amorphous Mg37Si37Al26 oxide was studied in ML-r2SCAN (remark: a learned potential made the glass), where its estimated band gap (tail states included) equals 4.21 eV.
amorphous magnesium aluminum silicon oxide (Al/(Mg+Al+Si) = 0.43, Si/(Mg+Al+Si) = 0.1) was studied in ML-r2SCAN (remark: a learned potential made the glass), where its estimated band gap (tail states included) equals 3.80 eV.
Within ML-HSE06, amorphous Si65Cu24Sr11 oxynitride with 7% N (remark: a learned potential made the glass) is found to have an estimated band gap (tail states included) of 4.22 eV.
a-Te-As-Si-Se (21 at.% As, 20 at.% Si and 19 at.% Se, balance Te) was studied in ML-HSE06 (remark: a learned potential made the glass), where its estimated E_gap (excl. tail states) equals 1.82 eV.
Within ML-HSE06, amorphous Mg55Se45 oxide (remark: a learned potential made the glass) is found to have an estimated band gap (tail states included) of 4.61 eV.
amorphous Nd45Si45Ta6La4 oxide was studied in ML-HSE06 (remark: a learned potential made the glass), where its estimated band gap (tail states included) equals 5.53 eV.
Within ML-r2SCAN, amorphous Si50Y28Ta22 oxynitride with 34% N (remark: a learned potential made the glass) is found to have an estimated band gap (tail states included) of 2.88 eV.
amorphous Ge18Sb24Ga17Se41 was studied in ML-r2SCAN+D3 (remark: a learned potential made the glass), where its estimated E_gap (excl. tail states) equals 1.33 eV.
Within ML-r2SCAN, a-SiAlYON (19.2 at.% Si, 12.9 at.% Al, 7 at.% Y, 46.3 at.% O and 14.6 at.% N) (remark: a learned potential made the glass) is found to have an estimated band gap (tail states included) of 3.64 eV.
a-Se-Te-Ge-S (29 at.% Te, 12 at.% Ge and 8 at.% S, balance Se) was studied in ML-HSE06 (remark: a learned potential made the glass), where its estimated E_gap (excl. tail states) equals 1.82 eV.
amorphous Sb16Ge17Se52S15 was studied in ML-HSE06 (remark: a learned potential made the glass), where its estimated E_gap (excl. tail states) equals 2.33 eV.
Within ML-HSE06, a-Se-As-Si (22 at.% As and 7 at.% Si, balance Se) (remark: a learned potential made the glass) is found to have an estimated E_gap (excl. tail states) of 2.31 eV.
a-SrSiON (24.8 at.% Sr, 18 at.% Si, 50.4 at.% O and 6.9 at.% N) was studied in ML-r2SCAN (remark: a learned potential made the glass), where its estimated band gap (tail states included) equals 3.20 eV.
Within ML-HSE06, a-S-As-Sn (32 at.% As and 30 at.% Sn, balance S) (remark: a learned potential made the glass) is found to have an estimated E_gap (excl. tail states) of 1.72 eV.
amorphous Ti67Ta23Sc10 oxynitride with 5% N was studied in ML-r2SCAN (remark: a learned potential made the glass), where its estimated band gap (tail states included) equals 2.70 eV.
Within ML-r2SCAN, amorphous silicon tantalum titanium oxide (Ta/(Si+Ta+Ti) = 0.22, Ti/(Si+Ta+Ti) = 0.14) (remark: a learned potential made the glass) is found to have an estimated band gap (tail states included) of 3.67 eV.